Within ML-r²SCAN+rVV10 shifted to the HSE06 gap, BaIn2Se4 (Cccm, #66) is found to have an optical absorption coefficient for vertical transitions at a wavelength of 589 nm of 0.0 per μm.